1. tetragonal BaLa2Se2F4 in I4/mmm, tetragonal, (001) slab: ML-DFT (r2SCAN) ionization energy 6.12 eV